ML-r2SCAN gives CsSbO(OH)4 (P-1) an effective mass of electrons of 0.51 m0.
ML-r²SCAN+U+rVV10 gives monoclinic Ga₂RuCl₈ (C2/c, monoclinic) an effective mass of electrons of 4.9 m0.
ML-r²SCAN+U gives tetragonal CuMnTe₄O₁₀ (P4₂/nbc, tetragonal) an effective mass of electrons of 17.9 m0.
ML-r²SCAN+U gives trigonal FePdMoO₆ (P3̄1c, trigonal) an effective mass of electrons of 1.70 m0.
ML-r2SCAN gives orthorhombic CuAl₅Se₈ (Pbam, orthorhombic) an effective mass of electrons of 0.30 m0.
ML-r²SCAN+U+rVV10 gives orthorhombic KRbMnCl₅ (Pbca, orthorhombic) an effective mass of electrons of 8.0 m0.
ML-r²SCAN+rVV10 predicts that TiO(NO3)2 (P-3) has an effective mass of electrons of 4.1 m0.
ML-r²SCAN+U predicts that monoclinic Cd₂CoNbO₆ (P2₁/c, monoclinic) has an effective mass of electrons of 1.16 m0.
ML-r²SCAN+rVV10 gives monoclinic ZnInCoTe₂S₂ (C2, monoclinic) an effective mass of electrons of 1.72 m0.
ML-r2SCAN predicts that orthorhombic La₃PO₇ (C222₁, orthorhombic) has an effective mass of electrons of 1.65 m0.
ML-HSE06 with spin-orbit coupling where it matters, over all directions gives orthorhombic SrNdGaO₄ (Cmcm, orthorhombic) an effective mass of electrons of 0.48 m0.
ML-r²SCAN+rVV10 gives monoclinic Cs₂YbCu₂I₄ (C2/m, monoclinic) an effective mass of electrons of 0.43 m0.
ML-r²SCAN+rVV10 predicts that tetragonal Cs₂OsIBr₅ (I4mm, tetragonal) has an effective mass of electrons of 7.3 m0.
ML-r2SCAN predicts that monoclinic Cs₂Na₃InO₄ (P2₁/c, monoclinic) has an effective mass of electrons of 0.37 m0.
ML-r2SCAN predicts that monoclinic Na₂LaPuO₆ (P2₁/c, monoclinic) has an effective mass of electrons of 16.4 m0.
ML-r²SCAN+U predicts that monoclinic Eu₅(SO₃)₂(SO₄)(OH)₄·2H₂O (P2₁/m, monoclinic) has an effective mass of electrons of 0.70 m0.